ML estimates for possibly hypothetical materials (not calculations).

Calculations on silicon-tellurium-selenium-sulfur glass (32 at.% Si, 23 at.% Te, 16 at.% Se and 29 at.% S) with ML-r2SCAN+rVV10 (remark: a learned potential made the glass) yield a gravimetric density of 3.1 g/cc.

With ML-DFT (r2SCAN), we obtain for InPt7 (I4/mmm) a modulus of rigidity of 60 GPa.

With ML-r2SCAN+U, we obtain for Sr2MnO4 (P21/c) (remark: without LO-TO splitting) a top zone-centre optical mode of 764 cm-1.

Calculations on barium platinate (R3m) with ML-DFT (r2SCAN) yield an electronic dielectric permittivity εel (r2SCAN meta-GGA) of 6.0.

With ML-r2SCAN+rVV10 with HSE06 band edges, we obtain for P63/mmc Ru(10-11) deposited on Fm-3m GeTe(110) (remark: this method failed a lab check) a barrier height ΦBn of 0.3 eV.

Calculations on MoBSe (P-3m1) with ML-DFT (r2SCAN) yield an unscreened plasma frequency of 3.0 eV.

With ML-r2SCAN with HSE06 band edges, we obtain for the F_O defect in Li3(SiO3)F (R-3c) (remark: further charges may be stable) a (0/-1) defect level above the top of the valence band of 5.5 eV.

Calculations on Ca4N2Te (Cmcm) with ML-DFT (r2SCAN) yield a modulus of rigidity of 36 GPa.

Calculations on the (10-14) surface of ScHfAs2 (R-3m) with an ML model of the study of adsorption in HSE06 (starting from r2SCAN's structures) yield a HSE06 ΔE_ads(H) of 0.3 eV.

Calculations on Sc2PtCu2 (Immm) with ML-DFT (r2SCAN) yield a modulus of rigidity of 35 GPa.

With ML-r2SCAN with HSE06 band edges, we obtain for the F_Se defect in FeSbSe (P21/c) (remark: further charges may be stable) a (0/-1) defect level above the top of the valence band of 0.9 eV.

Calculations on the TiCu–6H-SiC(0001) interface with ML-r2SCAN with HSE06 band edges (remark: this method failed a lab check) yield a barrier height ΦBn of 0.9 eV.

With ML-hybrid DFT (HSE06), we obtain for the (001) surface of Ag2AlBO4 (P21/c) (from the bulk band edges) an IP of 6.5 eV.

Calculations on germanium-silicon-antimony-sulfur glass (21 at.% Ge, 9 at.% Si, 4 at.% Sb and 66 at.% S) with ML-hybrid DFT (HSE06) (remark: a learned potential made the glass) yield a predicted band gap excluding tail states of 3.1 eV.

With ML-DFT (r2SCAN), we obtain for the (0001) surface of Ti4Ge2N3 (P-3m1) a vacuum work function of 5.3 eV.

Calculations on GaSbTe (R-3) with ML-r2SCAN+rVV10, quasi-harmonic to first order yield a mean linear thermal expansion coefficient at 300 K from r2SCAN of 10 ×10⁻⁶ K⁻¹.

With ML-r2SCAN+rVV10, we obtain for K4Si3 (Cmcm) a heat of formation of -0.1 eV per atom.

With ML-hybrid DFT (HSE06), we obtain for LiSrPrTeO6 (Cm) a high-frequency dielectric constant of 3.5.

Calculations on the V_Ge^× defect in Ga5GeBiAs3 (Cm) (in the germanium-rich limit) with ML-DFT (r2SCAN) yield an E_f of 1.2 eV.

With ML-DFT (r2SCAN), we obtain for the (100) surface of ZnP4 (P21/c) an IP of 4.4 eV.

Calculations on the In_Bi defect in half-Heusler DyNiBi with ML-hybrid DFT (HSE06) (remark: further charges may be stable; 4f levels left out) yield a (0/-1) defect level above the top of the valence band of 0.0 eV.

With ML-r2SCAN+U, we obtain for Na2Si2Ni2MoO10 (P-1) a hole effective mass of 7 m0.

With ML-r2SCAN with HSE06 band edges, we obtain for the Tl–AlGaN2(10-10) interface (remark: this method failed a lab check) a barrier height ΦBn of 1.9 eV.

Calculations on NaNbS6 (Cc) with ML-DFT (r2SCAN) (remark: without LO-TO splitting) yield a top zone-centre optical mode of 533 cm-1.